Zn2TiGa (P-3m1, trigonal) by ML-r2SCAN meta-GGA → predicted bandgap energy 0.0 eV
ordered K7Br1.5Cl1.5O2 (Ia-3d, cubic) by ML-r2SCANh → enthalpy of formation -1.6 eV per atom